| compound | space group | method | elastic constant (C13) [GPa] |
|---|---|---|---|
| V<sub>2</sub>Zr<sub>9</sub>Hf | P4/mmm | ML-DFT (r2SCAN) | 71 |